TmAl₁₅CdSn₆ in P222₁, orthorhombic by ML-r²SCAN => RMS Fermi velocity 7.39 ×10⁵ m/s